Crystal, Space group, Method, Predicted slope of E_g versus the natural logarithm of volume [eV]
InAuTe, P213, ML-r2SCAN meta-GGA, -0.36
MgBe₃S₄, #160, ML-r2SCAN meta-GGA, 2.32
SrNiGe₂O₆, #2, ML-r2SCAN+U, -0.79
K3BAs2, P1, ML-r2SCAN+rVV10, -1.29